Surrogate-model predictions

* Fm-3m CoSi2(111) on P63/mmc Tc(10-11): estimated r2SCAN+rVV10 work of separation 4.41 J m-2
* Hf2Si (001)/MoB (001): estimated r2SCAN+rVV10 work of separation 4.64 J m-2
* AuI (001)/HfPdSn (100): estimated r2SCAN+rVV10 work of separation 0.95 J m-2
* Ir2Si (001)/RbCl (110): estimated r2SCAN+rVV10 (remark: this method failed a lab check: work of separation) work of separation 0.61 J m-2
* Mg2PN3 (100)/Si2N2O (100): estimated r2SCAN+rVV10 work of separation 0.92 J m-2
* Cmcm HfTe5(010) on R-3m RbLuS2(0001): estimated r2SCAN+rVV10 (remark: this method failed a lab check: work of separation) work of separation 0.37 J m-2
* Hf2S (0001)/YPd3 (111): estimated r2SCAN+rVV10 work of separation 3.76 J m-2
* AgMg (110) bonded to FeSi-structured RhSi (001): estimated r2SCAN+rVV10 (remark: this method has passed no lab check, and failed one on pairs that react) work of separation 2.4 J m-2
* CdF2 (110)/ScPdSb (110): estimated r2SCAN+rVV10 work of separation 1.73 J m-2
* Pbcn AlTaO4(010) on R-3m AgInO2(11-20): estimated r2SCAN+rVV10 work of separation 1.11 J m-2
* Ag (110)/TaBO4 (100): estimated r2SCAN+rVV10 (remark: this method failed a lab check: work of separation) work of separation 0.79 J m-2
* Fd-3m NdMg2(111) on Immm Nb3B4(001): estimated r2SCAN+rVV10 work of separation 2.95 J m-2
* Pmmn Cu3Al(001) on Pnma SrCaSi(001): estimated r2SCAN+rVV10 (remark: this method failed a lab check: work of separation) work of separation 1.97 J m-2
* Pd (100)/K2PtS2 (011): estimated r2SCAN+rVV10 (remark: this method failed a lab check: work of separation) work of separation 1.21 J m-2
* Pt (100)/LaRu2 (111): estimated r2SCAN+rVV10 work of separation 4.01 J m-2
* I4/mcm Fe2B(001) on Pm-3m PdCu3(100): estimated r2SCAN+rVV10 work of separation 4.37 J m-2
* Au (111)/La2Hf2O7 (110): estimated r2SCAN+rVV10 (remark: this method failed a lab check: work of separation) work of separation 0.67 J m-2
* Ca (100)/SrO2 (001): estimated r2SCAN+rVV10 (remark: this method failed a lab check: work of separation) work of separation 5.99 J m-2
* Pb (111) bonded to orthorhombic perovskite-structured YAlO3 (010): estimated r2SCAN+rVV10 (remark: this method failed a lab check: a work of adhesion's change between two substrates) work of separation 1.13 J m-2
* ScSb (100)/Ir3Ge7 (110): estimated r2SCAN+rVV10 work of separation 1.59 J m-2
* P63/mmc WS2(0001) on I-42d CuInTe2(103): estimated r2SCAN+rVV10 work of separation 0.19 J m-2
* Fm-3m YSe(100) on Fm-3m NdSb(100): estimated r2SCAN+rVV10 work of separation 0.7 J m-2
* Cmcm NbB(010) on I4/mmm Y2BiO2(103): estimated r2SCAN+rVV10 work of separation 2.55 J m-2
* Nb (110) bonded to Si-terminated A15-structured V3Si (111): estimated r2SCAN+rVV10 (remark: this method has passed no lab check, and failed one on pairs that react) work of separation 4.38 J m-2
* CuAl2 (110)/CrB (021): estimated r2SCAN+rVV10 work of separation 4.65 J m-2
* Pm-3m ZrRu(100) on Fm-3m Pt(100): estimated r2SCAN+rVV10 work of separation 6.16 J m-2
* P63mc Ru7B3(0001) on Fm-3m Al(111): estimated r2SCAN+rVV10 work of separation 4.97 J m-2
* P4/mmm MnIr(112) on Pm-3m Ba3SnO(110): estimated r2SCAN+rVV10 work of separation 1.63 J m-2
* NiSb (10-11)/RuAl (100): estimated r2SCAN+rVV10 work of separation 3.95 J m-2
* Y3Ge5 (001)/Pa (101): estimated r2SCAN+rVV10 work of separation 2.85 J m-2
* V3Ge (100)/ZrTe2 (0001): estimated r2SCAN+rVV10 work of separation 1.62 J m-2
* Zr (10-11)/MoC (11-20): estimated r2SCAN+rVV10 work of separation 4.54 J m-2